A fitted model's guesses

[ML-r2SCAN+rVV10] cubic GaAs (110) covered by tetragonal Pd4Se (100) (remark: this method failed a lab check): work of separation W_sep = 2.40 J/m^2
[ML-r2SCAN+rVV10] pyrochlore La2Sn2O7 (100) covered by fcc Pt (111) (remark: this method failed a lab check): work of separation W_sep = 1.49 J/m^2
[ML-r2SCAN+rVV10] palmierite-type Ba3P2O8 (0001) covered by monoclinic PbTi3O7 (100) (remark: this method failed a lab check): work of separation W_sep = 0.78 J/m^2
[ML-r2SCAN+rVV10] tetragonal PdSe (100) covered by pyrite-type PdSb2 (111) (remark: this method failed a lab check): work of separation W_sep = 1.71 J/m^2
[ML-r2SCAN+rVV10] Fm-3m CoSi2(111) on P2/c InTaO4(110) (remark: this method failed a lab check): work of separation W_sep = 1.72 J/m^2
[ML-r2SCAN+rVV10] cubic BAs (111)A covered by marcasite-type CuSe2 (010), coincidence cell 2 (remark: this method failed a lab check): work of separation W_sep = 1.61 J/m^2
[ML-r2SCAN+rVV10] palmierite-type Ba3P2O8 (0001) covered by bcc Nb (111) (remark: this method failed a lab check): work of separation W_sep = 0.88 J/m^2
[ML-r2SCAN+rVV10] α-CdP2 (100) covered by tetragonal BaMoO4 (101) (remark: this method failed a lab check): work of separation W_sep = 0.52 J/m^2
[ML-r2SCAN+rVV10] cubic PbTiO3 (110) covered by cubic AlP (110) (remark: this method failed a lab check): work of separation W_sep = 1.92 J/m^2
[ML-r2SCAN+rVV10] cubic Li2S (110) covered by cubic GaAs (110), coincidence cell 2 (remark: this method failed a lab check): work of separation W_sep = 1.11 J/m^2
[ML-r2SCAN+rVV10] orthorhombic SrSi6N8 (100) covered by rhombohedral RbTmO2 (10-14), coincidence cell 2 (remark: this method failed a lab check): work of separation W_sep = 1.69 J/m^2
[ML-r2SCAN+rVV10] cubic ScAl3 (100) covered by cubic KMgF3 (100) (remark: this method failed a lab check): work of separation W_sep = 0.89 J/m^2